# Estimates from a network trained on simulations for materials that may not exist (not first-principles results)

* TiCrMn in Imma: ML-DFT-r2SCAN lead of parallel spins over the best other order -8 meV per magnetic atom
* SiH6Cl5NaO3 in P21: ML-DFT-r2SCAN r2SCAN gap without the coupling 5.5 eV